Approximate values from a learned model for materials that may not exist.

- melt-quenched amorphous Al0.49Si0.3Mg0.21Ox: ML-r2SCAN (remark: a learned potential made the glass) formation energy per atom (ΔE_f) -3.01 eV atom⁻¹
- Zr(10-10)/rhombohedral MoS2(0001): ML-r²SCAN+rVV10 with HSE06 band edges (remark: this method failed a lab check) E_c − E_F at the interface 0.64 eV
- Au(111)/rhombohedral LaAlO3(01-12) interface, coincidence cell 3: ML-r²SCAN+rVV10 (remark: this method failed a lab check) ideal work of separation (W_sep) 0.97 J/m2
- In5Bi3S12 (C2/m), F_S: ML-HSE06 (remark: further charges may be stable) (0/1+) donor level above the valence band 2.12 eV